Approximate values from a learned model for possibly hypothetical materials.

the Ge<sub>0.9375</sub>Si<sub>0.0625</sub>/Ge heterojunction, coherently strained to (001)-oriented ZnSe was studied in ML-HSE06 with spin–orbit coupling (remark: this method failed a lab check), where its CBM of the second layer relative to the first layer equals 0.01 eV.
the AlP<sub>0.3125</sub>As<sub>0.6875</sub>/Ga<sub>0.375</sub>In<sub>0.625</sub>P heterojunction, coherently strained to (001)-oriented GaP was studied in ML-HSE06 with spin–orbit coupling (remark: this method failed a lab check), where its CBM of the second layer relative to the first layer equals 0.27 eV.